Task: estimate the ML-r²SCAN result for Y7Pt16 [I-42m, No. 121].
Answer: figure of merit ρ0λ 26.5 ×10⁻¹⁶ Ω m²